Formula & Space group & System & Functional & Remark & Result \\
\hline
InGaAs (In fraction 0.625)/GaAsSb (Sb fraction 0.5) grown on InP(001) & - & - & ML-HSE06 with spin–orbit coupling & - & estimated band gap E$_{g}$ of In$_{0.625}$Ga$_{0.375}$As 0.524 eV \\
Sb$_{2}$Te$_{2}$S & R$\bar{3}$m, No. 166 & substitutional F impurity at the S site & ML-HSE06 & further charges may be stable & E$_{CBM}$ - E(0/+) 0.00 eV \\